Properties predicted by machine learning for known or invented materials (not first-principles results):

Ba3TiAlBiS8 [P-1, triclinic], (110) surface plane, from the bulk band edges | ML-r²SCAN+rVV10 | ionization potential: 5.23 eV
Rb2SrSb4O12 [R-3, rhombohedral], (0001) surface plane, from the bulk band edges | ML-DFT (r2SCAN) | ionization potential: 5.02 eV
K6MnTe4 [P63mc, hexagonal], (10-10) surface plane, from the bulk band edges | ML-r²SCAN+rVV10 | ionization potential: 3.03 eV
Sb2TeS2 [C2/m, monoclinic], (100) surface plane, from the bulk band edges | ML-hybrid DFT (HSE06) | ionization potential: 5.27 eV
Rb2NaInO3 [P21/c, monoclinic], (010) surface plane, from the bulk band edges | ML-DFT (r2SCAN) | ionization potential: 3.90 eV
TbB3O6 (terbium metaborate) [Ibam, orthorhombic], (213) surface plane, from the bulk band edges | ML-DFT (r2SCAN) (remark: 4f levels left out) | ionization potential: 7.33 eV
GeAs2Se5 [P21, monoclinic], (110) surface plane, from the bulk band edges | ML-r²SCAN+rVV10 | ionization potential: 5.67 eV
LiTlUTe3 [Cmcm, orthorhombic], (111) surface plane, from the bulk band edges | ML-hybrid DFT (HSE06) | ionization potential: 5.17 eV
In2WO6 [P321, trigonal], (30-32) surface plane, from the bulk band edges | ML-hybrid DFT (HSE06) | ionization potential: 8.68 eV
Ni3Sb2O8 [Cm, monoclinic], (110) surface plane, from the bulk band edges | ML-r²SCAN+U | ionization potential: 6.73 eV
C4H9NO2S [P-1, triclinic], (012) surface plane, from the bulk band edges | ML-DFT (r2SCAN) | ionization potential: 5.82 eV
AgRhV2O7 [P-1, triclinic], (100) surface plane, from the bulk band edges | ML-r²SCAN+U | ionization potential: 6.34 eV
ZrGe2O6 [C2/m, monoclinic], (001) surface plane, from the bulk band edges | ML-hybrid DFT (HSE06) | ionization potential: 8.48 eV
Ba2Cd(SbO4)2 [Pmn21, orthorhombic], (010) surface plane, from the bulk band edges | ML-hybrid DFT (HSE06) | ionization potential: 7.02 eV
YNbO4 (yttrium niobate) [I41/a, tetragonal], (001) surface plane, from the bulk band edges | ML-hybrid DFT (HSE06) | ionization potential: 8.45 eV
Ba5MgGe3 [Pc, monoclinic], (010) surface plane, from the bulk band edges | ML-DFT (r2SCAN) | ionization potential: 2.20 eV
Tl3Ni2CoF9 [P-3m1, trigonal], (10-11) surface plane, from the bulk band edges | ML-r²SCAN+U | ionization potential: 6.35 eV
PbMg38O39 [I4/m], (310) surface, from the bulk band edges | ML-hybrid DFT (HSE06) | ionization potential: 4.34 eV
RbPO3NH3 [P21/c, monoclinic], (010) surface plane, from the bulk band edges | ML-hybrid DFT (HSE06) | ionization potential: 7.11 eV
RaSr2O3 [P-3m1, trigonal], (10-12) surface plane, from the bulk band edges | ML-hybrid DFT (HSE06) | ionization potential: 4.21 eV
Ba8Ti4O15(O2) [P1, triclinic], (110) surface plane, from the bulk band edges | ML-DFT (r2SCAN) | ionization potential: 4.38 eV
AgCuF3 [P21/c, monoclinic], (010) surface plane, from the bulk band edges | ML-DFT (r2SCAN) | ionization potential: 6.38 eV
MgGa2F6 [C2/c], (011) surface, from the bulk band edges | ML-hybrid DFT (HSE06) | ionization potential: 8.64 eV
Ba2MgV2O8(OH) [P21/m, monoclinic], (10-2) surface plane, from the bulk band edges | ML-r²SCAN+U | ionization potential: 6.35 eV